Predictions of a model fitted to DFT for real and hypothetical materials

* Na2TiS3 (C2/m): ML-r²SCAN shifted to the HSE06 gap direct-transition absorption onset at α = 10 × 10⁴ cm⁻¹ 2.35 eV
* NbSbO₄ (P1, No. 1): ML-r²SCAN shifted to the HSE06 gap direct-transition absorption onset at α = 10 × 10⁴ cm⁻¹ 4.12 eV
* MnKF₃ (Pm-3m, No. 221): ML-r²SCAN+U shifted to the HSE06 gap direct-transition absorption onset at α = 10 × 10⁴ cm⁻¹ 7.55 eV
* Tl₄Pu₂SBr₇Cl₉ (P2₁, No. 4): ML-r²SCAN+rVV10 shifted to the HSE06 gap direct-transition absorption onset at α = 10 × 10⁴ cm⁻¹ 2.56 eV
* Ba₂SeS (R-3m, No. 166): ML-r²SCAN+rVV10 shifted to the HSE06 gap direct-transition absorption onset at α = 10 × 10⁴ cm⁻¹ 3.42 eV
* Al₂Te₃Kr (Ibam, No. 72): ML-r²SCAN shifted to the HSE06 gap with spin–orbit coupling direct-transition absorption onset at α = 10 × 10⁴ cm⁻¹ 2.95 eV
* HfAg₄Se₄ (I-42m, No. 121): ML-r²SCAN+rVV10 shifted to the HSE06 gap direct-transition absorption onset at α = 10 × 10⁴ cm⁻¹ 3.15 eV
* RhLaO₃ (R3c, No. 161): ML-r²SCAN shifted to the HSE06 gap direct-transition absorption onset at α = 10 × 10⁴ cm⁻¹ 2.59 eV
* Ti₂Mo₂La₂MnO₁₂ (C2, No. 5): ML-r²SCAN+U shifted to the HSE06 gap direct-transition absorption onset at α = 10 × 10⁴ cm⁻¹ 2.11 eV
* NaTlReI6 (P-31c): ML-r²SCAN+rVV10 shifted to the HSE06 gap direct-transition absorption onset at α = 10 × 10⁴ cm⁻¹ 2.18 eV
* Bi₂DyBrO₄ (P-1, No. 2): ML-r²SCAN shifted to the HSE06 gap direct-transition absorption onset at α = 10 × 10⁴ cm⁻¹ 4.24 eV
* Rb3TlTh2Se6 (C2/m): ML-r²SCAN+rVV10 shifted to the HSE06 gap direct-transition absorption onset at α = 10 × 10⁴ cm⁻¹ 3.26 eV
* Li14H12F2N6O2S (P-1): ML-r²SCAN+rVV10 shifted to the HSE06 gap direct-transition absorption onset at α = 10 × 10⁴ cm⁻¹ 5.95 eV
* RuSe₂ (Pa-3, No. 205): ML-r²SCAN shifted to the HSE06 gap direct-transition absorption onset at α = 10 × 10⁴ cm⁻¹ 2.32 eV
* PbTl₂YKBr₈ (P-31c, No. 163): ML-r²SCAN+rVV10 shifted to the HSE06 gap direct-transition absorption onset at α = 10 × 10⁴ cm⁻¹ 4.73 eV
* AuFr₂As (Cmcm, No. 63): ML-r²SCAN+rVV10 shifted to the HSE06 gap direct-transition absorption onset at α = 10 × 10⁴ cm⁻¹ 2.10 eV
* K2Rb3VZn13S18 (P-1): ML-r²SCAN shifted to the HSE06 gap direct-transition absorption onset at α = 10 × 10⁴ cm⁻¹ 2.84 eV
* AlNa₃Te₃ (R3, No. 146): ML-r²SCAN+rVV10 shifted to the HSE06 gap direct-transition absorption onset at α = 10 × 10⁴ cm⁻¹ 3.57 eV
* Rb2BiTeO4(TaO4) (Ibca): ML-r²SCAN shifted to the HSE06 gap with spin–orbit coupling direct-transition absorption onset at α = 10 × 10⁴ cm⁻¹ 4.31 eV
* TaYF₆ (Fm-3m, No. 225): ML-r²SCAN shifted to the HSE06 gap direct-transition absorption onset at α = 10 × 10⁴ cm⁻¹ 3.80 eV
* Ag2CdSiTe4 (I-4): ML-r²SCAN shifted to the HSE06 gap direct-transition absorption onset at α = 10 × 10⁴ cm⁻¹ 2.35 eV
* BaK₂O₂ (R-3m, No. 166): ML-r²SCAN shifted to the HSE06 gap with spin–orbit coupling direct-transition absorption onset at α = 10 × 10⁴ cm⁻¹ 4.35 eV
* WURbO₆ (Imma, No. 74): ML-r²SCAN+U shifted to the HSE06 gap direct-transition absorption onset at α = 10 × 10⁴ cm⁻¹ 4.16 eV
* CoCsF₃ (Pm-3m, No. 221): ML-r²SCAN+U shifted to the HSE06 gap direct-transition absorption onset at α = 10 × 10⁴ cm⁻¹ 6.73 eV